Estimated by a model fitted to DFT

| Compound | Symmetry | Case | Theory | Remark | Result |
|---|---|---|---|---|---|
| hexagonal GeO2 | - | oxygen-site sulfur next to interstitial vanadium | ML-DFT-HSE06 | shallow levels aren't counted | transition level below conduction band (0/-1) 0.49 eV |
| 4H-SiC | - | Al_Si substitution paired with gold on the silicon site | ML-predicted HSE06 | shallow levels aren't counted | distance of the -1/-2 level below the conduction band 1.87 eV |
| diamond | - | Be replacing a C atom next to a Be atom occupying a C site | estimated HSE06 | shallow levels aren't counted | energy of the 0/-1 transition below the conduction band bottom 3.4 eV |
| HfZrO4 | Pc | substitutional Ge on the Zr site immediately neighbouring Te occupying one O site, an ordered alloy | surrogate HSE06 | shallow levels aren't counted | depth of the +8/+6 level below the CBM 5.22 eV |
| zircon-type HfSiO4 | - | substitutional K on the Hf sublattice next to a Cu atom at an interstitial site | ML-HSE06 | shallow levels aren't counted | ε(0/-1) measured down from the conduction band edge 5.62 eV |
| germanium | - | first-neighbour pair formed by an interstitial O atom and substitutional S on the Ge site | estimated HSE06 | shallow levels aren't counted | +2/+1 thermodynamic level below the CBM 0.47 eV |
| θ-Al2O3 | - | F on O's site next to interstitial Al | ML-HSE06 | shallow levels aren't counted | +2/0 thermodynamic level below the CBM 1.29 eV |
| zinc-blende InP | - | Li on In's site next to Na on In's site | surrogate HSE06 | shallow levels aren't counted | 0/-1 thermodynamic level below the CBM 1.02 eV |
| α-quartz SiO2 | P3221 | C_O-O_Si pair | ML-estimated HSE06 | shallow levels aren't counted | depth of the -1/-2 level below the CBM 1.58 eV |
| baddeleyite (ZrO2) | - | Sr in place of one Zr atom paired with an extra, interstitial O atom | ML-estimated HSE06 | shallow levels aren't counted | 0/-2 thermodynamic level below the CBM 3.49 eV |
| beta-Ga2O3 | - | complex of the O-on-Ga substitution and Ta at a site normally held by Ga at nearest-neighbour separation | ML-predicted HSE06 | shallow levels aren't counted | transition level below conduction band (0/-1) 0.58 eV |